Predictions of a model fitted to DFT for possibly hypothetical materials (not first-principles results)

compound; symmetry; theory; ΔE_f [eV per atom]
monoclinic Mn3 O6 Sn1; Pc; ML-r²SCAN+U; -2.0
Li3InPb3O2; C2/m; ML-r2SCAN meta-GGA; -1.1
rhombohedral As2 Fe1 Ru1 Zr2; R3m; ML-DFT (PBEsol); -0.8
tetragonal Pt2 Th1 Zr2; I4/mmm; ML-r2SCAN meta-GGA; -1.0